Estimates only: a machine-learned model predicted what each named method would give, and no value below is a calculation or measurement. Some random noise has been added.

We report the estimated r2SCAN segregation energy (dopant energy at the best interface site minus that inside the semiconductor) for substitutional antimony on the Si site at the silicon(100) face beneath a layer of amorphous Ho2Si2O7 (remark: an idealized interface; a learned potential made the glass) as -0.7 eV.
For reference, the estimated r2SCAN segregation energy per dopant atom for one beryllium atom in place of a host Si atom at the boundary between silicon(110) and a film of Hf5Ge3 (remark: an idealized interface) is -2.3 eV.
Question: For one scandium atom in an interstitial position at the plane of contact between BaSi6 and silicon(100) (remark: an idealized interface), what is the interface segregation energy (lowest-energy interface site minus semiconductor bulk site) in estimated r2SCAN? Answer: -1.38 eV.
Within the estimated r2SCAN approximation, the segregation energy per dopant atom for the Ir2Si (Co2Si type)/germanium(111) heterointerface hosting the Si_Ge substitutional defect (remark: an idealized interface) takes the value -0.27 eV.
The estimated r2SCAN number for the interfacial segregation energy (energy at the preferred interface site, taking the semiconductor interior as zero) of bismuth on a host lattice site at the lutetium/silicon(110) interface (remark: an idealized interface) is about -1.4 eV.
Turning to a substitutional aluminum atom located at the germanium(111)/tungsten digermanide boundary (remark: an idealized interface), the estimated r2SCAN segregation energy amounts to -1.0 eV.
Method: estimated r2SCAN; property: best-site segregation energy (interface minus semiconductor interior); structure: one indium atom in place of a host Si atom sitting between the pentavanadium trisilicide film and the SiGe(100) surface (remark: an idealized interface); value: -0.3 eV.
For one lithium atom in an interstitial position at the interface between sodium and silicon(100) (remark: an idealized interface), the solute segregation energy (energy with the dopant at its preferred interface site less that with it in the semiconductor) expected from estimated r2SCAN is -0.7 eV.
